Output of a DFT surrogate (not simulated directly).

CaPtO3 (010) covered by YFeO3 (001) / ML-r2SCAN+rVV10 with HSE06 band edges / Ev(film) - Ev(substrate) -0.32 eV
SrZrO3–CaHf0.25Ti0.75O3 heterointerface on a (001) NdGaO3 substrate / an ML model of a dielectric-dependent hybrid + SOC (remark: this method failed a lab check) / Ev(first layer) - Ev(second layer) -0.33 eV
SrZn3Cu2O6 (I41/amd, No. 141) / ML-r²SCAN / modulus of elasticity in shear 41.0 GPa
HgSO4·3H2O (Cc), (11-1) surface / ML-r²SCAN / E_surf 0.28 J m-2
Zr3GeO8 (001) covered by AlP (100) / ML-r2SCAN+rVV10 with HSE06 band edges / Ev(film) - Ev(substrate) 3.32 eV
(010) Zn3Sc2GeS4 surface (Cm, No. 8) / ML-r²SCAN / ionization potential 4.81 eV
ScRuCuTe (F-43m, No. 216) / ML-r2SCAN+rVV10 / modulus of elasticity in shear 28.9 GPa
La3Mg2In (Cmmm) / ML-r²SCAN / bulk modulus B0 38.3 GPa
Pt2GaSb (P63/mmc, No. 194) / ML-r2SCAN+rVV10 / estimated VBM–CBM gap 0.00 eV
Mn4Ta4Rh4SnAs3 (Cmmm, No. 65) / ML-r²SCAN / formation enthalpy -0.41 eV/atom
a-Ge–Te–Se (7 at.% Ge, 5 at.% Te and 88 at.% Se) / ML-r2SCAN+rVV10 (remark: a learned potential made the glass) / energy of formation ΔEf 0.04 eV/atom
Sr0.5Pb0.5Zr0.5Sn0.5O3/Sr0.5Pb0.5ZrO3 on NdScO3(001) / an ML model of a dielectric-dependent hybrid + SOC (remark: this method failed a lab check) / Ec(second layer) - Ec(first layer) 0.15 eV
HfGa2 on GaP(110) / ML-r²SCAN / interface energy E_int 0.91 J m-2
GeS monolayer on an In (001) electrode / ML-r2SCAN+rVV10 / work of separation without relaxation 0.46 J m-2
a-AlTaSiLaOx (Al:Ta:Si:La = 44:30:20:6) / ML-r²SCAN (remark: a learned potential made the glass) / dielectric constant κ (static) 10.3
Y2FeCoSi2C (Cm) / ML-r²SCAN / Drude plasma frequency 2.23 eV